Machine-learning estimates, not calculations

Calculations on cubic KCl(100) covered by tetragonal ThCl4(101) with ML-r2SCAN+rVV10 yield a work of separation W_sep of 0.21 J/m².